Properties predicted by machine learning

With ML-r2SCAN, we obtain for 3C-SiC(001) with a ZrRu overlayer an interface energy of 1.6 J/m². With ML-r2SCAN, we obtain for GaAs(001) with a Pd2Ga overlayer an interface energy of 0.9 J/m². With ML-r2SCAN, we obtain for Pt2Ge on CdS(000-1) an interface energy of 0.8 J/m². Calculations on ScIn3 on F-terminated diamond(111) with ML-r2SCAN yield an interface energy of -5.1 J/m². Calculations on K on Ge(111) with ML-r2SCAN yield an interface energy of 0.0 J/m². With ML-r2SCAN, we obtain for 4H-SiC(0001) with a RhSi overlayer an interface energy of 1.7 J/m². With ML-r2SCAN, we obtain for InGaP2(110) with a Sc3Si5 overlayer an interface energy of 0.0 J/m². Calculations on 4H-SiC(0001) with a WIr3 overlayer with ML-r2SCAN yield an interface energy of 1.0 J/m². With ML-r2SCAN, we obtain for O-terminated diamond(111) with a HfNi2Ga overlayer an interface energy of -5.3 J/m². With ML-r2SCAN, we obtain for InAlP2(110) with a MgRh overlayer an interface energy of -0.2 J/m². With ML-r2SCAN, we obtain for GaSb(110) with a Ni2Ga3 overlayer an interface energy of 1.0 J/m². With ML-r2SCAN, we obtain for H-terminated diamond(110) with a ScB12 overlayer an interface energy of 1.5 J/m². Calculations on RuO2 on CdS(10-10) with ML-r2SCAN yield an interface energy of 0.4 J/m². With ML-r2SCAN, we obtain for diamond(001) with a TaPt3 overlayer an interface energy of 4.5 J/m². Calculations on ZnO(0001) with a Nb3Pb overlayer with ML-r2SCAN yield an interface energy of -1.4 J/m². Calculations on AlGaSb2(110) with a TaIr3 overlayer with ML-r2SCAN yield an interface energy of 1.0 J/m². Calculations on InGaP2(110) with a TaS2 overlayer with ML-r2SCAN yield an interface energy of 0.4 J/m². Calculations on 3C-SiC(001) with a ZrC overlayer with ML-r2SCAN yield an interface energy of 2.4 J/m². Calculations on AlN(000-1) with a ZrCu5 overlayer with ML-r2SCAN yield an interface energy of 1.7 J/m². With ML-r2SCAN, we obtain for Cu2As on GaN(000-1) an interface energy of 1.2 J/m². Calculations on AlGaN2(0001) with a NiSi2 overlayer with ML-r2SCAN yield an interface energy of 1.2 J/m². Calculations on SiGe(110) with an Au3Cu overlayer with ML-r2SCAN yield an interface energy of 0.6 J/m². With ML-r2SCAN, we obtain for Rh3Se8 on GaAs(001) an interface energy of 0.6 J/m². With ML-r2SCAN, we obtain for AlGaSb2(001) with a ScPt overlayer an interface energy of 0.4 J/m².